Estimates, from a fitted model

# ML-estimated highest Γ-point phonon frequency [cm⁻¹]; ML-estimated heat conductivity [W/(cm K)]
KAlGeH2O5: 2200 0.0230
CsNiC2: 1900 0.0457
Si1.4Sn0.6Mo: 410 0.134
LiBr0.95Cl0.05: 190 0.0139
MoS2F12: 960 0.0117
orthorhombic AgSiHO3 [Cmce]: 2100 0.0132
MnGe2 [P6/mmm]: 260 0.105
MgGa0.2988Al1.6929Mo0.0067Fe0.0016O4: 780 0.098